Within ML-r²SCAN with HSE06 band edges, O on P's site in Ca4GeP4 (P42/nmc) (remark: further charges may be stable) is found to have a donor level (+1/0) above Ev of 0.7 eV.
The Te_Bi defect in mullite-type Bi2Al4O9 was studied in ML-DD-RSH-CAM (remark: further charges may be stable), where its donor level (+1/0) above Ev equals 3.7 eV.
Within ML-HSE06, the O_F defect in hexagonal SrZn(CO3)F2 (P63/m) (remark: further charges may be stable) is found to have a donor level (+1/0) above Ev of 0.8 eV.
Within ML-HSE06, the La_Zn defect in monoclinic Zn3Te2Se (Cc) (remark: further charges may be stable) is found to have a donor level (+1/0) above Ev of 2.1 eV.
Within ML-HSE06, the Cl_O defect in triclinic niobium oxide phosphate (P-1) (remark: further charges may be stable) is found to have a donor level (+1/0) above Ev of 3.7 eV.
Within ML-HSE06, the P_i defect in monoclinic Zn2(PO4)F (C2/c) (remark: further charges may be stable) is found to have a donor level (+1/0) above Ev of 4.5 eV.
Within ML-HSE06, the Va_S defect in trigonal sodium hexathiohypodiphosphate (P-3m1) (remark: further charges may be stable) is found to have a donor level (+1/0) above Ev of 0.6 eV.
Within ML-HSE06, the Al_Si defect in tetragonal BeAl2SiN4 (I-42m) (remark: further charges may be stable) is found to have a donor level (+1/0) above Ev of 0.3 eV.
Within ML-DD-RSH-CAM, the Li_i defect in tetragonal barium dichloride (P42/mnm) (remark: further charges may be stable) is found to have a donor level (+1/0) above Ev of 7.2 eV.
Within ML-HSE06, vanadium replacing magnesium in tetragonal copper magnesium tin selenide (I-4) (remark: further charges may be stable) is found to have a donor level (+1/0) above Ev of 0.7 eV.
Within ML-r²SCAN+rVV10 with HSE06 band edges, the Pt_i defect in orthorhombic caesium selenocyanate (Pnma) (remark: further charges may be stable) is found to have a donor level (+1/0) above Ev of 1.2 eV.
Within ML-HSE06, Se on Ba's site in Ba2SeS (P-4m2) (remark: further charges may be stable) is found to have a donor level (+1/0) above Ev of 0.7 eV.